Machine-learning estimates, not calculations

I4/mmm NbPd3(101) on R-3 SbI3(01-12) was studied in ML-predicted r2SCAN+rVV10 (remark: this method failed a lab check: work of separation), where its work of separation per unit area equals 2.5 J/m^2.
P63/mmc Re(0001) on F-43m InP(111)B was studied in ML-predicted r2SCAN+rVV10 (remark: this method failed a lab check: work of separation), where its work of separation per unit area equals 3.3 J/m^2.
a monoclinic MoO2 (100)/C15 PrPt2 (111) stack was studied in ML-predicted r2SCAN+rVV10, where its work of separation per unit area equals 2.7 J/m^2.
Within ML-predicted r2SCAN+rVV10, an orthorhombic Ni2Si (100)/orthorhombic Zr3AlN (001) stack is found to have a work of separation per unit area of 4 J/m^2.
Within ML-predicted r2SCAN+rVV10, a sulvanite-type Cu3VSe4 (110)/rhombohedral NaHoS2 (10-14) stack is found to have a work of separation per unit area of 0.7 J/m^2.
Within ML-predicted r2SCAN+rVV10, a body-centered cubic Mo (100)/hexagonal MoS2 (0001) stack (remark: this method failed a lab check: work of separation) is found to have a work of separation per unit area of 1.9 J/m^2.
a cubic RbF (100)/cubic AlAs (100) stack was studied in ML-predicted r2SCAN+rVV10, where its work of separation per unit area equals 0.9 J/m^2.
I4/m CsAgO(100) on Pmn21 Cu2HgSiS4(110) was studied in ML-predicted r2SCAN+rVV10, where its work of separation per unit area equals 0.6 J/m^2.
a tetragonal Pt2Si (101)/hexagonal MoTe2 (0001) stack was studied in ML-predicted r2SCAN+rVV10 (remark: this method failed a lab check: work of separation), where its work of separation per unit area equals 0.9 J/m^2.
Within ML-predicted r2SCAN+rVV10, a cubic LaRh2 (100)/cubic Cu3NbSe4 (110) stack (remark: this method failed a lab check: work of separation) is found to have a work of separation per unit area of 2 J/m^2.
Within ML-predicted r2SCAN+rVV10, a rhombohedral Y2C (0001)/α-GaF3 (11-20) stack (remark: this method failed a lab check: work of separation) is found to have a work of separation per unit area of 3.7 J/m^2.
a face-centered cubic Pd (100)/cubic MgAg (100) stack was studied in ML-predicted r2SCAN+rVV10, where its work of separation per unit area equals 3.6 J/m^2.
Within ML-predicted r2SCAN+rVV10, I-42d SiO2(110) on P2/c LuTaO4(010) is found to have a work of separation per unit area of 2.2 J/m^2.
Au (111) bonded to NbSi2 (0001) was studied in ML-predicted r2SCAN+rVV10 (remark: this method has passed no lab check, and failed one on pairs that react), where its interface separation energy equals 2.7 J/m^2.
Within ML-predicted r2SCAN+rVV10, a hexagonal VP (10-10)/hexagonal LiO (10-12) stack (remark: this method failed a lab check: work of separation) is found to have a work of separation per unit area of 2.8 J/m^2.
Within ML-predicted r2SCAN+rVV10, a rhombohedral LiPb (10-11)/hexagonal Mo2GaC (0001) stack is found to have a work of separation per unit area of 2.8 J/m^2.
a tetragonal BaNb7O9 (001)/cubic InP (100) stack was studied in ML-predicted r2SCAN+rVV10 (remark: this method failed a lab check: work of separation), where its work of separation per unit area equals 1.3 J/m^2.
a cubic BaMoO3 (111)/hexagonal Ti (0001) stack was studied in ML-predicted r2SCAN+rVV10, where its work of separation per unit area equals 3 J/m^2.
a rhombohedral Ni3S2 (10-11)/cubic GaP (110) stack was studied in ML-predicted r2SCAN+rVV10 (remark: this method failed a lab check: work of separation), where its work of separation per unit area equals 0.8 J/m^2.
a pyrite-type PdSb2 (100)/cubic LaCd (100) stack was studied in ML-predicted r2SCAN+rVV10, where its work of separation per unit area equals 2.2 J/m^2.
Within ML-predicted r2SCAN+rVV10, a cubic Cu3TaSe4 (100)/cubic AgBr (100) stack is found to have a work of separation per unit area of 0.7 J/m^2.
an orthorhombic Ir2Si (001)/tetragonal Hf3Ge (110) stack was studied in ML-predicted r2SCAN+rVV10, where its work of separation per unit area equals 5.8 J/m^2.
Within ML-predicted r2SCAN+rVV10, P-3m1 BaMg2P2(0001) on Cmc21 Rb2Se3(110) is found to have a work of separation per unit area of 0.4 J/m^2.
Fm-3m Pd(111) on R-3m RbLaS2(0001) was studied in ML-predicted r2SCAN+rVV10 (remark: this method failed a lab check: work of separation), where its work of separation per unit area equals 0.3 J/m^2.